ML-r²SCAN gives a CFe$_6$Sn$_2$(10$\bar{1}$1) slab in P$\bar{3}$m1 a work function of 4.40 eV. ML-r²SCAN gives a Fe$_5$GdZr$_4$(001) slab in P4/mmm a work function of 2.40 eV. ML-r²SCAN predicts that a P$_3$SSe$_2$Y$_6$(021) slab in C2/m has a work function of 2.80 eV. ML-r²SCAN predicts that a Pt$_2$SnZr(102) slab in P4/nmm has a work function of 4.23 eV. ML-r²SCAN+rVV10 gives an AsGaY$_3$(110) slab in Pm$\bar{3}$m a work function of 2.80 eV. ML-r²SCAN gives the (0001) surface of TbIr3B2 in P6/mmm a work function of 3.58 eV. ML-r²SCAN predicts that a Cu$_2$La$_4$N(114) slab in I4/mmm has a work function of 2.55 eV. ML-r²SCAN gives a CTa(100) slab in Fm$\bar{3}$m a work function of 3.59 eV.